Surrogate-model predictions

With ML-estimated HSE06, we obtain for C on Zr's site next to F on O's site in ZrSiO4 (I41/amd) (remark: shallow levels aren't counted) an ε(−3/−5) − Ev of 6.03 eV.
Calculations on He migration by the interstitial mechanism in ZnO (P63mc) (wurtzite, charge +2) with ML-predicted r²SCAN yield a migration barrier of 1.04 eV.
With estimated HSE06, we obtain for Ta on the Hf site adjacent to Ti on the Zr site (Ta_Hf–Ti_Zr) in ordered Hf0.5Zr0.5O2 (Pc) (an ordered alloy) (remark: shallow levels aren't counted) an ε(+2/+1) − Ev of 0.41 eV.
With ML-estimated HSE06, we obtain for O on C's site next to interstitial Ni in 4H-SiC (P63mc) (remark: shallow levels aren't counted) an ε(0/−1) − Ev of 2.93 eV.
With surrogate HSE06, we obtain for Be on the Hf site adjacent to Zr on the Hf site (Be_Hf–Zr_Hf) in HfO2 (Pca2_1) (remark: shallow levels aren't counted) an Ec − ε(−1/−2) of 4.68 eV.
Calculations on Co_i migration in ordered zinc blende Si0.5Ge0.5 (charge state 0) with ML-predicted r²SCAN yield a migration barrier of 0.4 eV.
With estimated r²SCAN, we obtain for W_i migration in β-Ga2O3 (charge state +3) a migration barrier of 1.51 eV.
Calculations on W on the La site adjacent to Zr on the Al site (W_La–Zr_Al) in rhombohedral LaAlO3 with ML-predicted HSE06 (remark: shallow levels aren't counted) yield an ε(0/−1) − Ev of 4.76 eV.
Calculations on Ru migration by the interstitial mechanism in BN (P63/mmc) (hexagonal, charge +2) with estimated r²SCAN yield a migration barrier of 0.78 eV.
Calculations on Fe on the Ga site adjacent to K on the Ga site (Fe_Ga–K_Ga) in GaN with ML-estimated HSE06 (remark: shallow levels aren't counted) yield an Ec − ε(−1/−2) of 1.65 eV.
Calculations on vacancy-assisted diffusion of substitutional Ag on N sites in TiN with ML-r²SCAN yield a migration barrier of 3.45 eV.
With estimated r²SCAN, we obtain for Cd_i migration in Ge (charge state +2) a migration barrier of 0.45 eV.
With ML-HSE06, we obtain for Cr at an interstitial site adjacent to H at an interstitial site (Cr_i–H_i) in C (Fd-3m) a complex binding energy (neutral defects, energy released on pairing) of 3.53 eV.
With estimated HSE06, we obtain for Na on Sc's site next to interstitial H in cubic Sc2O3 (remark: shallow levels aren't counted) an ε(−1/−3) − Ev of 4.47 eV.
With surrogate HSE06, we obtain for F on O's site next to Ta on Sn's site in alpha-SnO (P4/nmm) a complex binding energy (p-type limit, EF = Ev, energy released on pairing) of -0.3 eV.
With estimated HSE06, we obtain for Ge on the Al site adjacent to Sr on the Al site (Ge_Al–Sr_Al) in corundum (Al2O3) (remark: shallow levels aren't counted) an Ec − ε(0/−2) of 2.06 eV.
With estimated HSE06, we obtain for interstitial Cl next to interstitial vanadium (V, which isn't a vacancy) in diamond cubic Si (Fd-3m) (remark: shallow levels aren't counted) an ε(+1/0) − Ev of 0.73 eV.
Calculations on Zn on the Si site adjacent to a native N interstitial (Zn_Si–N_i) in sinoite (Si2N2O) with ML-HSE06 (remark: shallow levels aren't counted) yield an ε(−3/−5) − Ev of 5.42 eV.
With ML-predicted HSE06, we obtain for Be on the Mg site adjacent to Mn on the Mg site (Be_Mg–Mn_Mg) in MgO (remark: shallow levels aren't counted) an ε(0/−1) − Ev of 5.51 eV.
With ML-predicted HSE06, we obtain for Mg on the In site adjacent to Li at an interstitial site (Mg_In–Li_i) in c-In2O3 (remark: shallow levels aren't counted) an ε(+1/0) − Ev of 0.37 eV.
Calculations on I on the O site adjacent to F at an interstitial site (I_O–F_i) in monoclinic ZrO2 (P2_1/c) with surrogate HSE06 (remark: shallow levels aren't counted) yield an ε(+3/+2) − Ev of 0.48 eV.
With ML-predicted HSE06, we obtain for Ta on Si's site next to interstitial C in β-Si3N4 (P63/m) a complex binding energy (neutral defects, energy released on pairing) of 2.4 eV.
Calculations on B_i migration in α-quartz GeO2 (charge state +3) with ML-estimated r²SCAN yield a migration barrier of 0.85 eV.
Calculations on Ca on the Zn site adjacent to a vacancy on the O sublattice (Ca_Zn–V_O) in InGaZnO4 (P2/m) (an ordered alloy) with ML-HSE06 yield a complex binding energy ((Ca_Zn-V_O)^{×} from Ca_Zn^{×} + V_O^{×}, energy released on pairing) of -0.03 eV.